Compound; Space group; Method; Effective mass (holes) [m_0]
Cs2 Cu2 F6 Ni1; C2/m, no. 12; ML-r2SCAN+U; 16.2
Mn1 Sb4 Se7; C2/m, no. 12; ML-r2SCAN+rVV10; 0.50
C15H11NS; Cmc2_1, no. 36; ML-r2SCAN+rVV10; 6.4
LiAgMoCl6; P-31c; ML-r2SCAN+U+rVV10; 1.76
I5 K2 P1; P-1, no. 2; ML-r2SCAN+rVV10; 1.61
C2 Cs1 In1 O6; R-3, no. 148; ML-DFT-r2SCAN; 6.8
Ca2 N4 Pb1 Zr1; P2/m, no. 10; ML-DFT-r2SCAN; 0.69
Ir1 Lu1 O4; C2/m, no. 12; ML-DFT-r2SCAN; 2.76
Be1 Cd2 Si1 Sn2 Te7; Cm, no. 8; ML-r2SCAN+rVV10; 0.46
Cu1 In1 Mg2 Te4; P-1, no. 2; ML-r2SCAN+rVV10; 0.90
Cl6 K2 Mn1 Sn1; C2/m, no. 12; ML-r2SCAN+U+rVV10; 1.45
O5 Ti1 Tl1 V1; P-1, no. 2; ML-DFT-r2SCAN; 2.32
Cd2 P2 Se1 Sn1; I-4m2, no. 119; ML-DFT-r2SCAN; 0.46
Ba3PdSb2; Pnma; ML-DFT-r2SCAN; 0.56
Br14 Ca1 In2 K2 Mn4; R-3, no. 148; ML-r2SCAN+U+rVV10; 4.5
SrSc2HfO6; C2/m; ML-DFT-r2SCAN; 2.16